Machine-learning estimates for possibly hypothetical materials (not first-principles results)

| Formula | Symmetry | Case | Method | Remark | Result |
|---|---|---|---|---|---|
| Mn2CoNiP5 | Pm | - | ML-hybrid DFT (HSE06) | - | estimated energy gap 0.00 eV |
| Ni0.94B0.06 metallic glass | - | - | ML-DFT (r2SCAN) | a learned potential made the glass; the modulus is about 15% above a fully relaxed glass's | E 127 GPa |
| Cs5MgZnB6F30 | P-1, no. 2 | - | ML-DFT (r2SCAN) | - | total (electronic + ionic) dielectric constant 6.00 |
| cobalt zirconium oxide Co2Zr13O24 | P4/mmm, no. 123 | neutral Va_O center, O-rich | ML-DFT (r2SCAN) | - | E_form 5.61 eV |
| BeCl2 | P6222 | - | ML-hybrid DFT (HSE06) | - | optical permittivity ε_opt 2.59 |
| cobalt scandium rhodium sulfide Co2ScRh3S8 | R-3m, no. 166 | (10-17) surface plane | ML-r2SCAN+rVV10 | - | surface formation energy 1.19 J m-2 |
| AlAs/In0.375Ga0.625P heterojunction on In0.625Ga0.375P(001) | - | - | ML-HSE06 + SOC | this method failed a lab check | conduction-band edge of In0.375Ga0.625P above that of AlAs 0.03 eV |
| Ti6Ga3Fe8Ge2 | Fm-3m | (110) surface | ML-DFT (r2SCAN) | - | surface formation energy 2.02 J m-2 |